LaY₀.₂₅Sc₀.₇₅O₃/potassium niobate heterojunction, coherently strained to (001)-oriented Sr₀.₅Pb₀.₅Hf₀.₅Ti₀.₅O₃ | an ML model of a dielectric-dependent hybrid with spin–orbit coupling (remark: this method failed a lab check) | conduction band offset (KNbO₃ relative to LaSc₀.₇₅Y₀.₂₅O₃): -3.4 eV